Co3CuRh4O10 (Pna2_1) was studied in ML-r2SCAN+U (remark: without LO-TO splitting), where its highest-frequency Γ mode without LO–TO splitting equals 648 cm-1.